Estimated by a model fitted to DFT

Compound & Functional & Remark & Result \\
\hline
TaSb$_2$ (10-1) deposited on Ru (0001) & estimated r2SCAN+rVV10 & - & separation work 2.45 J/m^2 \\
P6/mmm SrPd5(11-21) on Fd-3m YNi2(110) & estimated r2SCAN+rVV10 & - & separation work 3.44 J/m^2 \\
CuGaS$_2$ (101) deposited on BaGeF$_6$ (11-20) & estimated r2SCAN+rVV10 & - & separation work 0.24 J/m^2 \\
P4/mmm TiAlN2(110) [rock salt (100)] on I-4 ZnIn2Se4(100) & estimated r2SCAN+rVV10 & this method failed a lab check: work of separation & separation work 0.87 J/m^2 \\
Nb (110)–rock salt-type NbC (001) interface & estimated r2SCAN+rVV10 & this method has passed no lab check, and failed one on pairs that react & ideal work of separation (W$_{sep}$) 3.65 J/m^2 \\
Ir(111) on NiSi(210) (MnP structure) & estimated r2SCAN+rVV10 & this method has passed no lab check, and failed one on pairs that react & ideal work of separation (W$_{sep}$) 4.1 J/m^2 \\
Cs (110) deposited on NaAlF$_4$ (010) & estimated r2SCAN+rVV10 & this method failed a lab check: work of separation & separation work 0.26 J/m^2 \\
TiAl (110) deposited on VN (100) & estimated r2SCAN+rVV10 & - & separation work 3.32 J/m^2 \\
FeCo (110) deposited on BaSrTi$_2$O$_6$ (100) [perovskite (110)] & estimated r2SCAN+rVV10 & this method failed a lab check: work of separation & separation work 1.52 J/m^2 \\
Ti$_5$Si$_3$ (10-10) deposited on Gd$_3$NbO$_7$ (010) & estimated r2SCAN+rVV10 & this method failed a lab check: work of separation & separation work 1.61 J/m^2 \\
Pb (111)–TiAl-terminated antiperovskite-type Ti$_3$AlN (001) interface & estimated r2SCAN+rVV10 & this method has passed no lab check, and failed one on pairs that react & ideal work of separation (W$_{sep}$) 1.64 J/m^2 \\
Zr$_3$O (10-11) deposited on Mo$_2$C (010) & estimated r2SCAN+rVV10 & - & separation work 4.48 J/m^2 \\